{"compound": "Sc2Al6Ga5Rh4", "space_group": "Fd-3m", "method": "ML-DFT (r2SCAN)", "Drude plasma frequency [eV]": 2.48}
{"compound": "LaGdYCu2Se2O4", "space_group": "I4/mmm", "method": "ML-DFT (r2SCAN)", "Drude plasma frequency [eV]": 2.15}
{"compound": "CaCo4SnAs6", "space_group": "P42/mnm", "method": "ML-r2SCAN, from the Fermi surface", "⟨ħω_p⟩ [eV]": 2.78}
{"compound": "CsHg2F8", "space_group": "Immm", "method": "ML-r2SCAN, from the Fermi surface", "⟨ħω_p⟩ [eV]": 1.54}
{"compound": "YAlC4", "space_group": "Pbam", "method": "ML-DFT (r2SCAN)", "Drude plasma frequency [eV]": 3.99}
{"compound": "SiHf2Ni2", "space_group": "P4/mbm", "method": "ML-DFT (r2SCAN)", "Drude plasma frequency [eV]": 3.42}
{"compound": "Cu4BiTe2", "space_group": "C2", "method": "ML-r2SCAN+rVV10", "Drude plasma frequency [eV]": 3.19}
{"compound": "Y3Rh2Sn7", "space_group": "Cmmm", "method": "ML-DFT (r2SCAN)", "Drude plasma frequency [eV]": 3.79}
{"compound": "ordered Y5Ge1.5Si1.5", "space_group": "P-62m", "method": "ML-DFT (r2SCAN)", "Drude plasma frequency [eV]": 1.61}
{"compound": "Nb9Cr3Pd18Rh4Au2", "space_group": "R3m", "method": "ML-DFT (r2SCAN)", "Drude plasma frequency [eV]": 2.24}
{"compound": "ordered Cd0.0625Zn0.9375", "space_group": "P-6m2", "method": "ML-DFT (r2SCAN)", "Drude plasma frequency [eV]": 7.54}
{"compound": "Nb3Ag6Bi3S7", "space_group": "I4/m", "method": "ML-DFT (r2SCAN)", "Drude plasma frequency [eV]": 2.49}